Machine-learning estimates, not calculations

{"compound": "HfO2", "space_group": "No. 29", "system": "pair made of an arsenic dopant on a hafnium site and an interstitial copper atom", "method": "estimated HSE06", "remark": "shallow levels aren't counted", "transition level above valence band (-2/-4) [eV]": 5.37}
{"compound": "4H-SiC", "system": "pair made of an arsenic dopant on a carbon site and an interstitial lithium atom", "method": "ML-predicted HSE06", "binding energy (positive if they attract) (Fermi level at mid-gap) [eV]": -0.23}
{"compound": "alpha-Al2O3", "system": "pair made of an interstitial fluorine atom and an interstitial potassium atom", "method": "estimated HSE06", "remark": "shallow levels aren't counted", "transition level above valence band (+2/+1) [eV]": 0.31}